- CsHf₃N₅Sc (space group R3m): ML-r2SCAN+rVV10 predicted E_g 0.00 eV
- Er₄Si₇ (space group Fmm2): ML-r²SCAN (remark: 4f levels left out) predicted E_g 0.00 eV
- actinium nitride (space group Pm-3m): ML-r²SCAN predicted E_g 0.04 eV
- Ga₄Sb₂SnTe (space group P-4m2): ML-r2SCAN+rVV10 predicted E_g 0.21 eV